Machine-learning estimates, not calculations

Crystal  Space group  System  Functional  Result
tetragonal SrTiO3  -  Al on Sr's site next to interstitial Fe  ML-predicted HSE06  neutral-state association energy 0.59 eV
quartz (SiO2)  P3221  Mg_Si-O_i complex  surrogate HSE06  complex binding energy with E_F at the conduction band's bottom -2.44 eV